Estimates for ideal, clean interfaces

| formula | functional | remark | W_sep [J/m2] |
|---|---|---|---|
| R-3m KPrS2(0001) on Cmcm CaSO4(100) | surrogate r2SCAN+rVV10 | - | 0.4 |
| cubic ScPt(110) on rhombohedral Bi₂Te₂S(0001) | surrogate r2SCAN+rVV10 | this method failed a lab check: work of separation | 0.9 |
| N-ended antiperovskite-type Ti₃AlN(111) with a Ni(111) overlayer | surrogate r2SCAN+rVV10 | this method has passed no lab check, and failed one on pairs that react | 3.8 |
| cubic LiZn(111) on cubic FeRh(110) | surrogate r2SCAN+rVV10 | - | 2.3 |
| cubic ThRh₃(100) on orthorhombic Cu₃Al(001) | surrogate r2SCAN+rVV10 | - | 4.1 |
| orthorhombic CuTe(001) on hexagonal YB₂(101̄0) | surrogate r2SCAN+rVV10 | - | 1.8 |
| cubic Na₃OCl(110) on tetragonal AgGaSe₂(101) | surrogate r2SCAN+rVV10 | - | 0.7 |
| antifluorite-type Na₂O(110) with an Ir(001) overlayer | surrogate r2SCAN+rVV10 | this method failed a lab check: a work of adhesion's change between two substrates | 1.7 |